Machine-learning estimates, not calculations

Hf0.5Zr0.5O2 in hafnia's polar orthorhombic form, with Hf and Zr in alternate (001) planes, fluorine on the oxygen site paired with a gallium atom occupying a zirconium site
functional: estimated HSE06
remark: shallow levels aren't counted
thermodynamic charge transition level (0/-2) from the valence band: 5.03 eV